Estimates, from a fitted model

For each compound: ML-estimated lattice part of the thermal conductivity [W/(m K)]; ML-estimated Debye temperature θ_D [K]; ML-estimated thermal conductivity [W/(m K)]; ML-estimated average volume per atom [Å³]; ML-estimated CTE [10⁻⁶/K]
HgBaSiSe₄ is 0.57 173 0.53 28.9 13.7
FeCa₂P₂ is 3.7 365 3.11 21.3 14.5
MgFeNb is 9 373 11.2 16.29 11.7
CaHLiMgN2 is 5.0 600 3.75 11.31 13.2
P3̄m1 Be₂GeAs₂ is 14 415 11.7 16.91 9.6
Ni₂GdGe is 3.8 272 12.2 16.05 13.1
MgTiCu₂Sb₂ is 2.2 298 1.95 18.41 15.6
Yb₀.₉₄Fe₄Bi₃.₀₁₇₅Sb₉.₀₅₂₅ is 1.0 245 1.10 22.9 14.3
Sb₂SeI is 0.69 154 0.78 32.6 21.1
Ta0.81Ni0.4Co0.6Sb is 2.7 289 2.43 17.69 9.7
CoNb₀.₆₄SbRh₀.₁₆ is 3.2 317 3.57 17.24 10.2
InGaAg2S4 is 0.8 229 1.02 22.8 5.7
Bi₂Be₂Ca is 5.8 241 6.0 23.2 13.7
ZrCo₀.₇₆Ir₀.₂₄Sb is 10 360 11.1 19.07 8.1
Sc3SiSn2Rh3 is 4.7 332 9.9 17.62 11.4
Co₀.₉₈Ni₀.₀₂AsTa₀.₈₁ is 3.8 342 2.63 14.16 10.0
P2₁/c SnSr₂P₂ is 1.9 281 1.49 27.5 13.6
TiGeFe₂ is 26 569 19.6 12.18 9.4
IrNiHf₄Ga₆Sb₆ is 1.9 269 4.35 20.0 11.8
TlSrPSe₄ is 0.50 164 0.61 28.7 18.7
Bi₂SrMg₂ is 4.0 225 3.82 31.6 15.4
Eu₀.₉₄Fe₂.₄Pd₁.₆Sb₁₂.₀₇ is 1.3 243 1.49 23.7 14.4
NdNi0.6624Pt0.0576Bi2.14 is 1.2 185 8.7 26.0 14.5
P4/mbm Pr₁.₉₅Dy₀.₀₅PtNi₂ is 2.5 212 10.4 19.78 13.0
Zn₂MnAs₂ is 3.0 262 2.87 19.18 13.7
KPr2RuO6 is 2.0 351 2.07 14.35 11.5
Fe₀.₀₃Zn₀.₉₇ is 2.5 331 59 14.89 25.0
TiTeS is 3.7 234 4.23 23.0 16.0
Ni4Sb9.54Sn2.46 is 2.5 238 18.2 22.7 13.0
Mn₀.₃₄Fe₀.₆₆Rh₂In is 4.7 282 24.9 15.01 12.0
Ce₀.₈₆₄₅Gd₀.₀₄₅₅Cr₄Sb₁₁.₉₇ is 1.5 254 1.64 23.5 13.0
Hf₀.₀₃₇₆Yb₀.₉₀₂₄Fe₄Sb₁₂.₀₇ is 1.2 288 1.48 22.1 13.3